Crystal & Space group & Theory & Bulk modulus [GPa] \\
\hline
Ba$_4$C$_2$Cl$_5$ & Immm & ML-r2SCAN+rVV10 & 31.0 \\
Zr$_2$Ga & P6/mmm & ML-DFT (r2SCAN) & 113 \\